Estimated by a model fitted to DFT

Compound & Functional & Remark & W_sep [J m-2] \\
\hline
cubic Al (110) on a cubic TiRe (110) substrate & estimated r2SCAN+rVV10 & - & 4.32 \\
Cmcm NiB(010) on Pm-3m HoHg(100) & estimated r2SCAN+rVV10 & - & 3.11 \\
hexagonal BaAg5 (11-21) on a cubic NdZn (100) substrate & estimated r2SCAN+rVV10 & - & 1.98 \\
cubic PbTiO3 (110) on a rhombohedral RbIO3 (11-20) substrate & estimated r2SCAN+rVV10 & - & 0.88 \\
HfO2 (101) (tetragonal zirconia structure) with a CoAl (110) overlayer & estimated r2SCAN+rVV10 & this method failed a lab check: a work of adhesion's change between two substrates & 1.28 \\
hexagonal Ta5N6 (0001) on a hexagonal Dy (0001) substrate & estimated r2SCAN+rVV10 & - & 3.28 \\
Fm-3m PmPo(100) on P4/mbm V3B2(100) & estimated r2SCAN+rVV10 & - & 2.38 \\
cubic YPd3 (110) on a cubic NbIr3 (100) substrate & estimated r2SCAN+rVV10 & - & 4.26 \\
P4/mbm Mo3B2(201) on I41/amd Sn(101) & estimated r2SCAN+rVV10 & - & 2.38 \\
hexagonal Ni3N (0001) on a cubic GaP (111)A substrate & estimated r2SCAN+rVV10 & this method failed a lab check: work of separation & 2.82 \\
hexagonal Sc5Ge3 (10-10) on a cubic ScAl3 (100) substrate & estimated r2SCAN+rVV10 & - & 2.48 \\
CeO2 (110) (fluorite type) with an Ag (001) overlayer & estimated r2SCAN+rVV10 & this method failed a lab check: a work of adhesion's change between two substrates & 0.94 \\
Tl(0001) on Ni2Si(101) (Co2Si structure) & estimated r2SCAN+rVV10 & this method has passed no lab check, and failed one on pairs that react & 1.7 \\
P4/mmm TiAl(101) on Pnma GdScO3(100) & estimated r2SCAN+rVV10 & this method failed a lab check: work of separation & 1.87 \\
tetragonal Ta2Ni (211) on a SnSe (100) (Pnma) substrate & estimated r2SCAN+rVV10 & this method failed a lab check: work of separation & 2.39 \\
cubic MgAu (100) on a hexagonal Nb4AlC3 (0001) substrate & estimated r2SCAN+rVV10 & - & 3.17 \\
orthorhombic Cu2GeTe3 (121) on a monoclinic TaSe3 (001) substrate & estimated r2SCAN+rVV10 & - & 0.49 \\
O-terminated PtCoO2 (01−11) (delafossite type) with a Pb (111) overlayer & estimated r2SCAN+rVV10 & this method has passed no lab check, and failed one on pairs that react & 1.65 \\
I41md NbAs(001) on I4/mcm Cr5B3(001) & estimated r2SCAN+rVV10 & - & 5.34 \\
Fm-3m Rb2O(110) on Immm Li2PdO2(001) & estimated r2SCAN+rVV10 & - & 0.88 \\
hexagonal Ti (0001) on a cubic K2SiF6 (111) substrate & estimated r2SCAN+rVV10 & this method failed a lab check: work of separation & 0.44 \\
cubic ThTe (100) on a cubic ScPt (111) substrate & estimated r2SCAN+rVV10 & - & 3.67 \\
cubic Cs (100) on a cubic YAg (111) substrate & estimated r2SCAN+rVV10 & - & 0.82 \\
rhombohedral Bi4Se3 (0001) on a cubic V (100) substrate & estimated r2SCAN+rVV10 & - & 2.85 \\